Surrogate-model predictions

| Crystal | Space group | System | Theory | Activation energy for migration [eV] |
|---|---|---|---|---|
| SiC | P63mc | La_C bound to a nearest-neighbour C vacancy carrying total charge +1, 4H | ML-r2SCAN | 5.8 |